Task: estimate the ML-r²SCAN+rVV10 on a learned potential's paths result for Ag diffusing interstitially in AgHgSeI (Pmma, #51) (ion charge: 1, path: the easiest).
Answer: E_mig 0.1 eV

Task: estimate the ML-r²SCAN+rVV10 with HSE06 band edges result for Fd-3m YRh2(111) on P-3m1 Ge2Sb2Te5(0001) (remark: this method failed a lab check).
Answer: electron Schottky barrier 0.1 eV

Task: estimate the ML-r²SCAN+rVV10 result for CsCa2EuH2I5 (R3m, #160).
Answer: hole effective mass 40 m0

Q: What does ML-r2SCAN give for Na5Hf3Ti2Si5B10N25 (P4/n, #85)?
A: The E_f is -1.3 eV atom⁻¹.

Q: What does ML-r2SCAN give for MgIn2 (P4/nmm) (remark: without LO-TO splitting)?
A: The highest Γ-point phonon frequency is 205 1/cm.

Task: estimate the ML-r2SCAN result for a neutral O vacancy in Fe4NiTeO10 (P-3m1) (O-rich).
Answer: ΔEf 2.6 eV

Q: What does ML-HSE06 give for amorphous As78Ti11Al11 oxynitride with 30% N (remark: a learned potential made the glass)?
A: The estimated E_gap (incl. tail states) is 3.0 eV.

Q: What does ML-r2SCAN give for the P–Se antisite pair in Ba3PSe4 (Pmn21, #31) (charge: 0)?
A: The formation energy of a close antisite pair is 2.3 eV.

Task: estimate the ML model of a dielectric-dependent hybrid with spin–orbit coupling result for the NaTaxNb1−xO3 (x = 0.5)–PbGeO3 heterointerface, pseudomorphic on Ba0.5Sr0.5HfO3(001) (remark: this method failed a lab check).
Answer: VBM of NaTa0.5Nb0.5O3 relative to PbGeO3 -0.6 eV

Q: What does ML-r2SCAN give for Zn8NiPt4Au3 (Pmma)?
A: The estimated Eg is 0.0 eV.

Q: What does ML-r2SCAN give for amorphous Co79B11Si10 oxide (remark: a learned potential made the glass)?
A: The static dielectric constant is 11.

Q: What does ML-r²SCAN+rVV10 with HSE06 band edges give for a film of antifluorite Li2O(111) on orthorhombic MgSiN2(100)?
A: The VBM of Li2O relative to MgSiN2 is -1.1 eV.

Task: estimate the ML-r2SCAN result for Li2VNpO6 (R3, #146).
Answer: estimated Eg 0.6 eV

Q: What does ML-r²SCAN+rVV10 give for La3Zr3PO13 (P21/m, #11)?
A: The rigidity modulus is 55 GPa.

Q: What does ML-r²SCAN+rVV10 give for the AgAuI4 bilayer (remark: this method failed a lab check)?
A: The work of adhesion is 0.26 J/m².

Q: What does ML-r2SCAN give for Th2Ti4Zn3Pd3O18 (P-6m2, #187)?
A: The B0 is 184 GPa.

Q: What does ML-r2SCAN give for Rh3Cu5 (Cmcm, #63)?
A: The estimated Eg is 0.0 eV.

Task: estimate the ML-r²SCAN+D4 result for SiTeS (P21/c, #14).
Answer: κL (avg., isotopically pure, 300 K, r2SCAN-BTE) 1.9 W/m·K

Task: estimate the ML-r²SCAN+rVV10 result for bilayer Ta2Pd3Te5 (remark: this method failed a lab check).
Answer: work of adhesion 0.35 J/m²

Task: estimate the ML-r2SCAN result for Ba2RhZn6 (P-3m1, #164).
Answer: E_f -0.2 eV atom⁻¹

Task: estimate the ML-r2SCAN result for FrS3O6F (R-3, #148).
Answer: optical permittivity ε_opt 2.5

Task: estimate the ML-HSE06 result for a neutral O vacancy in Na2TiWO6 (R3) (O-rich).
Answer: ΔEf 5.3 eV

Task: estimate the ML-HSE06 result for K2NaMoO3F3 (R3, #146).
Answer: estimated Eg 5.3 eV

Q: What does ML-r²SCAN+rVV10 give for a (11-1)-oriented La6Ag4Te3 surface (Pm, #6)?
A: The work function φ is 3.0 eV.